Tl₂AgUBr₈ (P2/m); ML-r2SCAN+U; DOS effective mass m*_DOS (holes): 2.76 m_0
Be₃GeSe₆S₂ (P2/c); ML-DFT-r2SCAN; DOS effective mass m*_DOS (holes): 1.61 m_0
Ba₄PbZrO₈ (P2/m); ML-DFT-r2SCAN; DOS effective mass m*_DOS (holes): 4.6 m_0
TlLa(BO3)2 (R-3); ML-DFT-r2SCAN; DOS effective mass m*_DOS (holes): 5.1 m_0